Output of a DFT surrogate for materials that may not exist (not first-principles results):

compound  method  remark  ideal work of separation [J m⁻²]
Pnma antimony trisulfide (100) covered by Imma Ca₃GeO (121)  ML-r²SCAN+rVV10  this method failed a lab check  1.34
Pbcm CaNb₂O₄ (100) covered by P3̄m1 discandium carbide (0001)  ML-r²SCAN+rVV10  this method failed a lab check  1.49